These calculated values have been blurred a little, so none is exact

Crystal & Case & Functional & Pair binding energy (neutral defects, energy released on pairing) [eV] \\
\hline
wurtzite gallium mononitride & Ge-Li pair (Ge$_{\mathrm{Ga}}$–Li$_{\mathrm{Ga}}$) & approximate HSE06 & 3.44 \\